## F9 Mg2 Na1 O4 Sc4 (Cmc2_1)
ML-HSEsol results
estimated band-gap energy: 6.42 eV

## Ge1 Li2 Pb1 S3 (R3m)
ML-DD-RSH-CAM with spin-orbit coupling results
estimated band-gap energy: 1.28 eV

## Ca2Ge3SiO10 (P21)
ML-DD-r²SCANH with spin-orbit coupling results
estimated band-gap energy: 7.03 eV

## Fe4 Mo2 Si1 Zn1 (P-1)
ML-HSE06 results
estimated band-gap energy: 0.00 eV

## NaBiP4O12 (P21/c)
ML-HSE06 results
estimated band-gap energy: 6.52 eV

## La1 O8 Sr2 Tl3 (P2_1/m)
ML-HSE06 results
estimated band-gap energy: 1.96 eV

## Ge1 Nd1 O6 Te1 (P312)
ML-HSE06 results
remark: 4f levels left out
estimated band-gap energy: 0.29 eV

## Au3GaSi (Cmcm)
ML-HSE06 results
estimated band-gap energy: 0.00 eV

## Ge2 S7 Tl2 (C2/m)
ML-HSE06 results
estimated band-gap energy: 1.81 eV

## Li1 Na3 S12 Sb4 Si1 (Cmce)
ML-DD-r²SCANH with spin-orbit coupling results
estimated band-gap energy: 2.66 eV

## VCuSi (F-43m)
ML-HSE06 results
estimated band-gap energy: 0.11 eV

## Fe1 O3 Sb1 (R-3)
ML-DD-r²SCANH with spin-orbit coupling results
estimated band-gap energy: 3.11 eV

## Ba1 Fe1 Mn1 O4 (P2_1/c)
ML-HSE06 results
estimated band-gap energy: 2.98 eV

## As1 Be1 H1 Sr1 (P3m1)
ML-HSE06 results
estimated band-gap energy: 2.25 eV

## UV3O10 (P-1)
ML-HSE06 results
estimated band-gap energy: 2.30 eV

## Cd1 Cs1 O6 Sb1 Te1 (P4_2/mmc)
an ML model of an optimally tuned hybrid with spin-orbit coupling results
estimated band-gap energy: 3.30 eV